Estimates for ideal, clean interfaces

Within ML-estimated r2SCAN+rVV10, tetragonal La2BiO2(101) on monoclinic TaAs2(10-1) is found to have a work of separation of 1.05 J/m².

cubic MgAu(111) on hexagonal TaSi2(0001) was studied in ML-estimated r2SCAN+rVV10, where its work of separation equals 2.52 J/m².

Within ML-estimated r2SCAN+rVV10, tetragonal AgInSe2(103) on monoclinic AlNbO4(001) is found to have a work of separation of 0.26 J/m².

Within ML-estimated r2SCAN+rVV10, Ca(111) on LiAlO2(100) (γ-LiAlO2 structure) (remark: this method failed a lab check: a work of adhesion's change between two substrates) is found to have a work of separation of 0.4 J/m².

Within ML-estimated r2SCAN+rVV10, hexagonal TaSi2(0001) on cubic LaPb3(111) is found to have a work of separation of 1.9 J/m².

Within ML-estimated r2SCAN+rVV10, hexagonal Ti(0001) on hexagonal Ti5Si3(10-10) is found to have a work of separation of 4.37 J/m².

Within ML-estimated r2SCAN+rVV10, hexagonal Pd2Si(10-10) on orthorhombic MgGeN2(100) (remark: this method failed a lab check: work of separation) is found to have a work of separation of 2.43 J/m².

tetragonal Pt2Si(101) on orthorhombic Nb3B4(001) was studied in ML-estimated r2SCAN+rVV10, where its work of separation equals 4.08 J/m².

P63/mmc Ti3Al(0001) on P-62m TaN(10-10) was studied in ML-estimated r2SCAN+rVV10, where its work of separation equals 5.79 J/m².

orthorhombic PtO2(100) on cubic FeSi(110) was studied in ML-estimated r2SCAN+rVV10, where its work of separation equals 4.12 J/m².

tetragonal NbIr(101) on orthorhombic SrNbO3(010) was studied in ML-estimated r2SCAN+rVV10, where its work of separation equals 2.68 J/m².

cubic BaNbO3(100) on cubic Ge(110) was studied in ML-estimated r2SCAN+rVV10 (remark: this method failed a lab check: work of separation), where its work of separation equals 1.31 J/m².

tetragonal CuGaSe2(110) on cubic KTaO3(110) was studied in ML-estimated r2SCAN+rVV10, where its work of separation equals 0.96 J/m².

cubic Ni3Si(111) on hexagonal Ta3AlC2(0001) was studied in ML-estimated r2SCAN+rVV10, where its work of separation equals 5.13 J/m².

Within ML-estimated r2SCAN+rVV10, the C54-structured TiSi2(111)/Ca(001) interface (remark: this method has passed no lab check, and failed one on pairs that react) is found to have a work of separation of 1.99 J/m².

Within ML-estimated r2SCAN+rVV10, Pm-3n V3Ge(100) on P21212 Pd7Se4(110) is found to have a work of separation of 3.76 J/m².

P6/mmm NbAu2(10-11) on P42/mnm SnO2(100) was studied in ML-estimated r2SCAN+rVV10 (remark: this method failed a lab check: work of separation), where its work of separation equals 2.34 J/m².

Within ML-estimated r2SCAN+rVV10, P6/mmm ThNi2(10-11) on Pnma PdSi(101) is found to have a work of separation of 2.81 J/m².

Cmcm YGe3(001) on Fm-3m Co2MnGa(100) was studied in ML-estimated r2SCAN+rVV10, where its work of separation equals 3.33 J/m².

cubic RhSi(100) on rhombohedral LiRhO2(10-14) was studied in ML-estimated r2SCAN+rVV10 (remark: this method failed a lab check: work of separation), where its work of separation equals 1.9 J/m².

Zr(0001) on TaN-ended TaN(10−11) (tungsten carbide structure) was studied in ML-estimated r2SCAN+rVV10 (remark: this method has passed no lab check, and failed one on pairs that react), where its work of separation equals 4.55 J/m².

rhombohedral BaGeF6(11-20) on rhombohedral RbLaS2(10-14) was studied in ML-estimated r2SCAN+rVV10, where its work of separation equals 0.38 J/m².

Within ML-estimated r2SCAN+rVV10, cubic HfMo2(111) on hexagonal ZrB2(10-11) is found to have a work of separation of 4.8 J/m².

Im-3m Mo(110) on Pm-3m TbZn(110) was studied in ML-estimated r2SCAN+rVV10, where its work of separation equals 3.49 J/m².